Surrogate-model predictions

surrogate r2SCAN+rVV10 predicts that the cubic CoSi (100)/tetragonal TiH₂ (112) interface has a work of separation of 2.67 J/m².
surrogate r2SCAN+rVV10 gives the CuAu-type NbIr (100)/H-phase Ti₂AlN (0001) interface a work of separation of 5.72 J/m².
surrogate r2SCAN+rVV10 predicts that the cubic Ca₃BiN (100)/cubic SrSe (100) interface has a work of separation of 0.71 J/m².
surrogate r2SCAN+rVV10 gives the B35 CoSn (0001)/α-Ti₃SiC₂ (0001) interface a work of separation of 4.72 J/m².
surrogate r2SCAN+rVV10 predicts that Pnma PdGe(011) on Pnma YCrO3(001) (remark: this method failed a lab check: work of separation) has a work of separation of 1.28 J/m².
surrogate r2SCAN+rVV10 predicts that the hexagonal TaB₂ (10-11)/orthorhombic FeSe₂ (101) interface (remark: this method failed a lab check: work of separation) has a work of separation of 1.17 J/m².
surrogate r2SCAN+rVV10 gives Pm-3m YB6(110) on P63/mmc LaSeF(10-10) (remark: this method failed a lab check: work of separation) a work of separation of 0.74 J/m².
surrogate r2SCAN+rVV10 gives Pm-3m HoTl(110) on I41/amd HfSiO4(101) (remark: this method failed a lab check: work of separation) a work of separation of 2.06 J/m².
surrogate r2SCAN+rVV10 gives the hexagonal VP (10-10)/rhombohedral MoB₂ (10-14) interface a work of separation of 2.56 J/m².
surrogate r2SCAN+rVV10 predicts that the rhombohedral perovskite PrAlO₃ (01-12)/monoclinic As₂Te₃ (001) interface has a work of separation of 0.71 J/m².
surrogate r2SCAN+rVV10 predicts that the γ-Ni (111)/tetragonal Zr₃Te (110) interface has a work of separation of 4.32 J/m².
surrogate r2SCAN+rVV10 gives the tetragonal Mo₂B (101)/hexagonal SrPd₅ (10-10) interface a work of separation of 4.24 J/m².
surrogate r2SCAN+rVV10 predicts that CuAu (101) on SrF₂ (111) (remark: this method failed a lab check: a work of adhesion's change between two substrates) has a work of separation of 0.46 J/m².
surrogate r2SCAN+rVV10 predicts that the monoclinic Pd₇Se₂ (001)/cubic Nb₃Sn (100) interface has a work of separation of 4.38 J/m².
surrogate r2SCAN+rVV10 predicts that P63mc KSnAs(10-10) on F-43m CdS(100) has a work of separation of 0.68 J/m².
surrogate r2SCAN+rVV10 gives Pnma BaI2(001) on I-42d ZnCN2(100) a work of separation of 0.71 J/m².
surrogate r2SCAN+rVV10 predicts that the hexagonal FeSn (0001)/cubic CoSi (111) interface has a work of separation of 3.61 J/m².
surrogate r2SCAN+rVV10 gives the NaCl-type GdSb (100)/hexagonal Ru (0001) interface a work of separation of 2.89 J/m².
surrogate r2SCAN+rVV10 predicts that the orthorhombic GeSe (001)/orthorhombic CaTiO₃ (001) interface has a work of separation of 0.45 J/m².
surrogate r2SCAN+rVV10 predicts that the hexagonal YSi₂ (10-10)/matlockite-type BaHCl (001) interface (remark: this method failed a lab check: work of separation) has a work of separation of 0.3 J/m².
surrogate r2SCAN+rVV10 gives the trigonal Sc₂C (0001)/orthorhombic Ca₃GeO (110) interface (remark: this method failed a lab check: work of separation) a work of separation of 1.54 J/m².
surrogate r2SCAN+rVV10 predicts that the full-Heusler Co₂FeGa (100)/cubic InSb (100) interface (remark: this method failed a lab check: work of separation) has a work of separation of 2.26 J/m².
surrogate r2SCAN+rVV10 gives the hexagonal AuSn (10-11)/monoclinic NbAs₂ (001) interface a work of separation of 2.03 J/m².
surrogate r2SCAN+rVV10 predicts that the cubic TaC (100)/tetragonal CaHCl (001) interface (remark: this method failed a lab check: work of separation) has a work of separation of 0.41 J/m².
surrogate r2SCAN+rVV10 predicts that Pmmn CrSBr(001) on P41212 TeO2(101) has a work of separation of 0.2 J/m².
surrogate r2SCAN+rVV10 gives the tetragonal Hf₂Si (001)/B2 LiTl (100) interface a work of separation of 2.55 J/m².
surrogate r2SCAN+rVV10 gives the α-Ti₃AlC₂ (0001)/orthorhombic BaCl₂ (001) interface (remark: this method failed a lab check: work of separation) a work of separation of 0.94 J/m².
surrogate r2SCAN+rVV10 gives P6/mmm YGa2(0001) on P21/m HfSe3(001) (remark: this method failed a lab check: work of separation) a work of separation of 2.47 J/m².
surrogate r2SCAN+rVV10 gives the orthorhombic Sb₂Se₃ (100)/cubic ZrOS (110) interface a work of separation of 0.4 J/m².
surrogate r2SCAN+rVV10 gives the L12 Ni₃Si (100)/wolframite-type InNbO₄ (11-1) interface (remark: this method failed a lab check: work of separation) a work of separation of 1.98 J/m².
surrogate r2SCAN+rVV10 gives the cubic Li₂S (110)/cubic TiPtGe (100) interface a work of separation of 0.93 J/m².
surrogate r2SCAN+rVV10 gives P42/n Hf3Ge(100) on I4/mcm Ir3Si(001) a work of separation of 5.41 J/m².